ML-r2SCAN+rVV10 with HSE06 band edges gives the BiSe$_{2}$(10$\bar{1}$)/Si(100) heterointerface, fit 2 a valence band offset of BiSe$_{2}$ with respect to Si of 0.08 eV. ML-HSE06+SOC predicts that the junction between In$_{x}$Ga$_{1-x}$P (x = 0.75) and Hg$_{0.1875}$Mg$_{0.8125}$S$_{0.75}$Te$_{0.25}$ grown on In$_{0.375}$Ga$_{0.625}$As(001) (remark: this method failed a lab check) has a valence band offset of In$_{0.75}$Ga$_{0.25}$P with respect to Hg$_{0.1875}$Mg$_{0.8125}$S$_{0.75}$Te$_{0.25}$ of 0.52 eV. ML-r2SCAN meta-GGA gives triclinic LiMnCdSn$_{2}$O$_{9}$ (#2) a rigidity modulus of 46.0 GPa. ML-r2SCAN meta-GGA gives orthorhombic YPd$_{2}$Au$_{5}$ (#55) a Drude plasma frequency of 4.08 eV. ML-r2SCAN+rVV10 with HSE06 band edges predicts that an AgMg(110)/polar orthorhombic hafnia-structured ZrO$_{2}$(210) stack has an E$_{c}$ − E$_{F}$ at the interface of 1.24 eV. ML-r2SCAN with HSE06 band edges predicts that a Ti$_{5}$Sn$_{3}$/SiGe(110) stack (remark: this method failed a lab check) has an E$_{c}$ − E$_{F}$ at the interface of 0.58 eV. ML-r2SCAN meta-GGA gives monoclinic MgBeSi$_{2}$Sb$_{4}$ (#15) a directionally averaged lattice thermal conductivity κ$_{l}$ at 300 K for a monoisotopic composition (Peierls–Boltzmann equation, r2SCAN) of 15.5 W/m-K. ML-r2SCAN meta-GGA predicts that a Cr$_{3}$Si/c-BN(001) stack has an interface energy of 4.44 J m⁻². ML-r2SCAN meta-GGA predicts that a-SiO$_{2}$/(Sn,Th)O$_{x}$/a-HfO$_{2}$ (Sn:Th = 75:25 in the interlayer) (remark: a learned potential made the glass; this method failed a lab check; the HfO2 is largely crystalline) has a V$_{th}$ shift of -0.100 V. ML-r2SCAN+rVV10 with HSE06 band edges predicts that I4/mmm TiAl3(101) on P-62m SrAs(10-10) (remark: this method failed a lab check) has an E$_{c}$ − E$_{F}$ at the interface of -0.10 eV. ML-r2SCAN+rVV10 predicts that a-P$_{0.51}$In$_{0.38}$Ge$_{0.11}$O$_{2.06}$ (remark: a learned potential made the glass) has a material density of 4.17 g cm⁻³. ML-r2SCAN+U predicts that monoclinic Cu$_{2}$Ni$_{2}$O$_{5}$ (#10) has a ΔH$_{f}$ of -0.85 eV per atom. ML-r2SCAN+rVV10 predicts that Imma Zn2SnO4(010) [spinel (110)] on F-43m SiGe(110) (remark: this method failed a lab check) has a work of separation per unit area of 2.84 J m⁻². ML-r2SCAN+rVV10 predicts that a-S$_{0.65}$Ge$_{0.23}$Te$_{0.12}$ (remark: a learned potential made the glass) has a formation energy of -0.16 eV per atom. ML-r2SCAN+rVV10 gives P-4m2 InGaP2(100) [zincblende (110)] on R-3m RbNdSe2(0001) (remark: this method failed a lab check) a work of separation per unit area of 0.22 J m⁻². ML-r2SCAN meta-GGA predicts that hexagonal Y$_{2}$VCu$_{6}$ (#191) has a rigidity modulus of 34.0 GPa. ML-HSE06 hybrid DFT predicts that tetragonal Ca$_{2}$CuAs$_{2}$ (#127) has an estimated VBM–CBM gap of 0.00 eV. ML-r2SCAN meta-GGA predicts that the (11$\bar{2}$0) facet of trigonal BaTaSbO$_{6}$ (#149) has an ionization potential (IP) of 6.99 eV. ML-r2SCAN+U predicts that BaSm2NiMoCO9 (Pccm) has an effective mass (holes) of 4.6 m_e. ML-PBEsol+U predicts that NiWO4 (C2/m) has a low-frequency dielectric constant of 10.1. ML-r2SCAN meta-GGA predicts that the (3 0 1) facet of tetragonal Mg$_{6}$CuAg (#139) has a work function φ of 3.87 eV. ML-r2SCAN meta-GGA predicts that tetragonal HfMoIr$_{2}$ (#123) has a Drude plasma frequency of 6.39 eV. ML-r2SCAN+rVV10 with HSE06 band edges gives the HfSiO$_{4}$(110)/TaON(100) heterointerface a valence band offset of HfSiO$_{4}$ with respect to TaON of -1.72 eV. ML-r2SCAN+rVV10 with HSE06 band edges predicts that the Sb$_{2}$Te$_{3}$ monolayer/Ag(100) interface (remark: this method failed a lab check) has an E$_{c}$ − E$_{F}$ at the interface of -0.30 eV.